Machine-learning estimates, not calculations

monoclinic HfO2, Li at a Hf site paired with a Na_Hf substitution
functional: ML-estimated HSE06
binding energy at E_F = the conduction band's bottom: -1.53 eV